Estimates for ideal, clean interfaces

{"formula": "tetragonal RbAgO(110)/cubic gallium phosphide (110)", "xc": "ML-predicted r²SCAN+rVV10", "work per unit area to separate the interface into two free surfaces [J/m2]": 0.44}
{"formula": "Fm-3m NaBr(100) on R3m Sb2TeSe2(0001)", "xc": "ML-predicted r²SCAN+rVV10", "work per unit area to separate the interface into two free surfaces [J/m2]": 0.22}
{"formula": "cubic ZrRu(100)/B27-TiB(101)", "xc": "ML-predicted r²SCAN+rVV10", "work per unit area to separate the interface into two free surfaces [J/m2]": 5.17}
{"formula": "Pnma SrRuO3(100) on P-3m1 Co2AlSi2(11-20)", "xc": "ML-predicted r²SCAN+rVV10", "work per unit area to separate the interface into two free surfaces [J/m2]": 2.17}
{"formula": "cubic germanium telluride (100)/tetragonal silver gallium sulfide (101)", "xc": "ML-predicted r²SCAN+rVV10", "work per unit area to separate the interface into two free surfaces [J/m2]": 0.57}
{"formula": "rhenium(0001)–Mo-terminated trimolybdenum silicide (110) interface", "xc": "ML-predicted r²SCAN+rVV10", "remark": "this method has passed no lab check, and failed one on pairs that react", "reversible work per unit area to separate the interface into two free surfaces [J/m2]": 5.07}
{"formula": "tetragonal titanium aluminide (110)/tetragonal lanthanum copper oxyselenide (101)", "xc": "ML-predicted r²SCAN+rVV10", "remark": "this method failed a lab check: work of separation", "work per unit area to separate the interface into two free surfaces [J/m2]": 1.77}
{"formula": "β′-NbRu(101)/cubic LaPt2(111)", "xc": "ML-predicted r²SCAN+rVV10", "work per unit area to separate the interface into two free surfaces [J/m2]": 3.22}
{"formula": "cubic zirconium dodecaboride (111)/tetragonal molybdenum disilicide (110)", "xc": "ML-predicted r²SCAN+rVV10", "work per unit area to separate the interface into two free surfaces [J/m2]": 4.03}
{"formula": "trigonal hafnium ditelluride (0001)/C15 YPt2(110)", "xc": "ML-predicted r²SCAN+rVV10", "work per unit area to separate the interface into two free surfaces [J/m2]": 1.07}
{"formula": "bcc tungsten(100)/cubic ScPt(110)", "xc": "ML-predicted r²SCAN+rVV10", "work per unit area to separate the interface into two free surfaces [J/m2]": 3.99}
{"formula": "Fm-3m Al(110) on P4/mcc NbTe4(100)", "xc": "ML-predicted r²SCAN+rVV10", "work per unit area to separate the interface into two free surfaces [J/m2]": 0.75}
{"formula": "tetragonal copper indium diselenide (110)/cubic calcium sulfide (100)", "xc": "ML-predicted r²SCAN+rVV10", "work per unit area to separate the interface into two free surfaces [J/m2]": 0.56}
{"formula": "P63/mcm Y5Ge3(10-10) on P63/mmc Cr2AlC(10-10)", "xc": "ML-predicted r²SCAN+rVV10", "work per unit area to separate the interface into two free surfaces [J/m2]": 2.13}
{"formula": "zinc(0001)–baddeleyite-type zirconia(111) interface", "xc": "ML-predicted r²SCAN+rVV10", "remark": "this method failed a lab check: a work of adhesion's change between two substrates", "reversible work per unit area to separate the interface into two free surfaces [J/m2]": 0.75}
{"formula": "hexagonal cadmium(0001)/C15 YRh2(111)", "xc": "ML-predicted r²SCAN+rVV10", "work per unit area to separate the interface into two free surfaces [J/m2]": 2.19}
{"formula": "zirconium(0001)–PtCoO2(11−20) interface", "xc": "ML-predicted r²SCAN+rVV10", "remark": "this method has passed no lab check, and failed one on pairs that react", "reversible work per unit area to separate the interface into two free surfaces [J/m2]": 5.01}
{"formula": "cubic lanthanum tristannide (100)/tetragonal tantalum tetratelluride (100)", "xc": "ML-predicted r²SCAN+rVV10", "work per unit area to separate the interface into two free surfaces [J/m2]": 1.16}
{"formula": "cubic cobalt monosilicide (111)/zircon-type calcium chromate (110)", "xc": "ML-predicted r²SCAN+rVV10", "remark": "this method failed a lab check: work of separation", "work per unit area to separate the interface into two free surfaces [J/m2]": 1.48}
{"formula": "orthorhombic Ru2Si(100)/AlB2-type ThNi2(10-10)", "xc": "ML-predicted r²SCAN+rVV10", "work per unit area to separate the interface into two free surfaces [J/m2]": 5.64}
{"formula": "cubic cesium lead chloride (100)/cubic germanium(100)", "xc": "ML-predicted r²SCAN+rVV10", "work per unit area to separate the interface into two free surfaces [J/m2]": 0.38}
{"formula": "P-421c Pd4Se(100) on Fm-3m CdO(100)", "xc": "ML-predicted r²SCAN+rVV10", "remark": "this method failed a lab check: work of separation", "work per unit area to separate the interface into two free surfaces [J/m2]": 1.61}
{"formula": "tetragonal TaMoN(001)/hexagonal NdGa2(10-11)", "xc": "ML-predicted r²SCAN+rVV10", "work per unit area to separate the interface into two free surfaces [J/m2]": 1.68}
{"formula": "R-3 CrCl3(0001) on Pnma GdAlO3(110)", "xc": "ML-predicted r²SCAN+rVV10", "work per unit area to separate the interface into two free surfaces [J/m2]": 0.5}